A fitted model's guesses for real and hypothetical materials (not first-principles results):

tetragonal DyFe₂NNi₂ (112) (I4/mmm, #139)
functional: ML-RPBE
adsorption energy of H by RPBE: -0.8 eV

cubic PbSe (Fm3̄m, #225), Tl substitutional on Pb
functional: ML-r2SCAN+rVV10 with HSE06 band edges
remark: further charges may be stable
transition level above valence band (0/-1): 0.0 eV

trigonal Al₅Ge₂Ir₁₀Mn₃ (213̄0) (P3m1, #156)
functional: an ML model of the study of adsorption in HSE06 (starting from r2SCAN+rVV10's structures)
adsorption energy of S by HSE06: -2.0 eV

Ca (111) [Fm3̄m] with a Cu₃Sn (100) [Pmmn] overlayer
functional: ML-r2SCAN+rVV10
remark: this method failed a lab check
work of separation: 1.9 J/m²

Ni2PbSi (Pbcm)
functional: ML-r2SCAN meta-GGA
estimated band gap: 0.0 eV

monoclinic K₁₄Pb₂SSe₈ (P2₁, #4), Cl substitutional on Se, at the chemical potential limit most favorable to the defect
functional: ML-r2SCAN+rVV10 with HSE06 band edges
remark: further charges may be stable
formation energy with Fermi level in mid gap: 0.5 eV

rhombohedral Ge₃In₂PtS₆Se₃ (R3, #146)
functional: ML-HSE06 hybrid DFT
electronic permittivity: 7.0

orthorhombic La₅RhZn₂ (210) (Pbam, #55)
functional: ML-r2SCAN meta-GGA
adsorption energy of H by r2SCAN: -0.9 eV

monoclinic ordered Zr₀.₅Ti₀.₅O₂ (001) (P2₁/c, #14)
functional: ML-r2SCAN meta-GGA
ionization energy: 7.5 eV

orthorhombic HfNb₂O₇ (121) (Pnma, #62), from the bulk band edges
functional: ML-r2SCAN meta-GGA
ionization energy: 7.9 eV

Zn (0001)/Hf-ended SrHfO₃ (101) (orthorhombic perovskite structure)
functional: ML-r2SCAN+rVV10 with HSE06 band edges
electron barrier: 2.5 eV

hexagonal CHf₂Sn (0001) (P6₃/mmc, #194)
functional: ML-r2SCAN meta-GGA
adsorption energy of H by r2SCAN: -1.6 eV

tetragonal AuIn₃Sc₄ (P4/mmm, #123)
functional: ML-r2SCAN meta-GGA
estimated band gap: 0.0 eV

hexagonal CuMn₂Sb₃ (P6₃/mmc, #194)
functional: ML-r2SCAN meta-GGA
estimated band gap: 0.0 eV

MgO (100) [Fm3̄m] on WS₂ (0001) [P6₃/mmc]
functional: ML-r2SCAN+rVV10 with HSE06 band edges
valence offset (film less substrate): -1.0 eV

yttrium in rhodium at 700 K
functional: ML-r2SCAN meta-GGA
free energy of segregation to grain boundaries: -1.2 eV

monoclinic LiMgN₄ScW (Pc, #7), Mgᵢ migration, ion charge: 3, path: the easiest
functional: ML-r2SCAN on a learned potential's paths
migration barrier: 0.5 eV

LaIr₅/diamond (110) stack
functional: ML-r2SCAN meta-GGA
interface energy: 3.7 J/m²

cubic AgSc₅Se₈ (F4̄3m, #216)
functional: ML-r2SCAN meta-GGA
static dielectric constant: 15

InAs₁₋ₓPₓ (x = 0.9375)/Ge heterojunction, (001) orientation, at the in-plane lattice constant of InP
functional: ML-HSE06 + spin-orbit coupling
remark: this method failed a lab check
hole barrier from the first layer into the second: -1.0 eV

Mg₂GeO₄ (110) [Fd3̄m] on TiPtSn (100) [F4̄3m]
functional: ML-r2SCAN+rVV10 with HSE06 band edges
valence offset (film less substrate): -3.4 eV

In(101) on BaO-ended BaTiO3(001) (cubic perovskite structure)
functional: ML-r2SCAN+rVV10 with HSE06 band edges
electron barrier: 0.8 eV

K3TaZnTe2Se3 (Pbam)
functional: ML-r2SCAN+rVV10
electron effective mass: 1.0 electron masses

orthorhombic N₂ZnZr (010) (Pna2₁, #33)
functional: ML-r2SCAN meta-GGA
ionization energy: 4.4 eV

tetragonal Bi₅Gd₉Mn₂O₁₇Zn₈ (001) (I4̄m2, #119)
functional: ML-r2SCAN meta-GGA
surface energy: 1.0 J/m²

1L GeS/Ir (111) interface
functional: ML-r2SCAN+rVV10 with HSE06 band edges
remark: this method failed a lab check
electron barrier: 1.0 eV

rhombohedral Mo₈Nb₁₂Ni₇S₃₂Sc₂Se₈ (0001) (R3m, #160)
functional: an ML model of the study of adsorption in HSE06 (starting from r2SCAN's structures)
adsorption energy of H by HSE06: -0.2 eV

crystalline Cr3W on amorphous Al2O3
functional: ML-r2SCAN meta-GGA
remark: a learned potential made the glass
unrelaxed work of separation: 2.8 J/m²

KSr6Sc6SbO18 (P21)
functional: ML-GW (G0W0@r2SCAN)
estimated band gap: 5.8 eV

non-crystalline 88La₂O₃-12Sc₂O₃ (mol%)
functional: ML-r2SCAN meta-GGA
remark: a learned potential made the glass
static dielectric constant: 26

Ni(001) on KTaO3(110) (cubic perovskite structure)
functional: ML-r2SCAN+rVV10 with HSE06 band edges
electron barrier: -0.2 eV

amorphous Hf0.8Ba0.2O1.8 on Ge
functional: ML-r2SCAN with hybrid band edges
remark: a learned potential made the glass; this method failed a lab check
electron barrier: 2.8 eV